crystal & space group & case & theory & remark & result \\
\hline
Ba2Ca2GeSe4S2 & P31 & Tb on Ca's site & ML-r2SCAN+rVV10 with HSE06 band edges & further charges may be stable; 4f levels left out & transition level above valence band (0/-1) 2.06 eV \\
crystalline WAlN2/amorphous ZrO2 stack & - & - & ML-DFT-r2SCAN & a learned potential made the glass & unrelaxed work of separation 3.04 J/m² \\
Ba3CrTa2O9 & C2/m & V_O[0], O-rich & ML-DFT-r2SCAN & - & formation energy 6.24 eV \\
ML InSe/ZrC(100) & - & - & ML-r2SCAN+rVV10 with HSE06 band edges & this method failed a lab check & electron barrier 0.10 eV \\
BaSc2F8 (310) & C2 & - & ML-r2SCAN+rVV10 & - & ionization potential 9.04 eV \\
amorphous Ca67B24Co9 & - & - & ML-DFT-r2SCAN & a learned potential made the glass & formation energy -0.03 eV/atom \\
K2SnGe3O9 & P63/m & - & ML-DFT-HSE06 & - & estimated band gap 4.85 eV \\
tetragonal PdSe(001) with a fcc Pt(100) overlayer & - & - & ML-r2SCAN+rVV10 with HSE06 band edges & this method failed a lab check & electron barrier 0.17 eV \\